Surrogate-model predictions

Formula	Method	Work of separation per unit area [J/m2]
F-43m GaP(110) on R-3m CuAlO2(01-12)	ML-estimated r²SCAN+rVV10	0.52